formula & space group & functional & ε″ (interband, 1.5 eV) \\
\hline
SrLiZnSi2 & P1, #1 & ML-r2SCAN & 11.3 \\